At the ML-HSE06 + spin-orbit coupling level, the Hg₀.₆₈₇₅Zn₀.₁₈₇₅Cd₀.₁₂₅S₀.₁₈₇₅Te₀.₈₁₂₅/Hg₀.₅₆₂₅Mg₀.₄₃₇₅Te heterojunction, coherently strained to (001)-oriented CdTe (remark: this method failed a lab check) shows a hole barrier from the first layer into the second of 0.29 eV.
At the ML-r²SCAN+rVV10 level, the (041) surface plane of NbB in Cmcm, no. 63 shows a work function of 4.22 eV.